# Learned estimates of DFT results (not first-principles results)

| compound | method | interface energy per unit area [J/m2] |
|---|---|---|
| CdZnTe2(110)/Pd2As interface | ML-r²SCAN | 0.58 |